Task: estimate the ML-r²SCAN result for Ta3VMn4 (space group P4/mmm).
Answer: modulus of rigidity (G) 119 GPa